formula; method; remark; result
Nb(110) on C-ended MoC(0001) (tungsten carbide structure); ML-r2SCAN+rVV10; this method failed a lab check; work of separation 6.6 J/m^2
Ir (110) contact to 1L-WSSe (Se side down); ML-r2SCAN+rVV10; -; Wad (unrelaxed) 1.5 J/m^2